Learned estimates of DFT results for real and hypothetical materials (not simulated directly):

We ran ML-r²SCAN+rVV10 with HSE06 band edges on orthorhombic SrZrO$_3$(010) on trigonal InSiTe$_3$(0001) and found that its conduction band offset E$_c$(SrZrO$_3$) − E$_c$(InSiTe$_3$) is 3.3 eV. We ran ML-r2SCAN meta-GGA on Ni$_4$PdPt$_3$ (Pm, no. 6) and found that its universal anisotropic index is 0.5.